Surrogate-model predictions

Within ML-predicted r²SCAN, diffusion of interstitial tungsten in 3C-SiC (2+ charge state) is found to have a migration barrier of 1.99 eV.